formula; symmetry; functional; n-type DOS effective mass [m0]
LiGdSeS; R3m; ML-r2SCAN; 1.24
IrFeSe₆; #2; ML-r2SCAN; 2.8
ordered Ca₀.₂₅Sr₀.₇₅O; #223; ML-r2SCAN; 1.02
C₁₃H₁₅BrMoO₃; #2; ML-r²SCAN+rVV10; 10.9
DySb₃P₄Se₉; #146; ML-r²SCAN+rVV10; 2.34
SrBa2Si2O7; Pmn21; ML-r2SCAN; 0.49
IrLiF₅; #15; ML-r2SCAN; 23.0
CrPbCs₂Cl₆; #87; ML-r²SCAN+U+rVV10; 2.55
Rb2CdGeTe4; I-42m; ML-r²SCAN+rVV10; 0.38
Tl₁₉H₁₁SO₂; #7; ML-r²SCAN+rVV10; 0.91
EuRbCl₃; #221; ML-r²SCAN+rVV10; 0.36
MgCaNa₃F₇; #162; ML-r2SCAN; 0.59
AgNaRbB₆As₄; #8; ML-r²SCAN+rVV10; 1.12
Mg₂GeSiAs₄; #82; ML-r²SCAN+rVV10; 0.56
Ce₂K₃AsF₁₆; #166; ML-r2SCAN; 45
Mn₂Ca₃O₈; #166; ML-r²SCAN+U; 6.3